Learned estimates of DFT results.

According to ML-r²SCAN, monoclinic Ir2Ca4Te3Ge2 (Pm) has an elastic constant (C12) of 37 GPa.

According to ML-r²SCAN, monoclinic Ta12AlGd3O36 (Cm) has an elastic constant (C12) of 129 GPa.

At the ML-r²SCAN level, hexagonal SnNi2Pr3Te2 (P6_3) shows an elastic constant (C12) of 51 GPa.

At the ML-r²SCAN level, rhombohedral IrBi2MnO6 (R3) shows an elastic constant (C12) of 104 GPa.

According to ML-r²SCAN, cubic Mg5Sc (F-43m) has an elastic constant (C12) of 29 GPa.

At the ML-r²SCAN level, KTP-type KSnO5As shows an elastic constant (C12) of 46 GPa.

At the ML-r²SCAN level, tetragonal Pd2CaNb (P4/mmm) shows an elastic constant (C12) of 65 GPa.

At the ML-r²SCAN level, Ba2Tl3Sn (P3m1) shows an elastic constant (C12) of 23 GPa.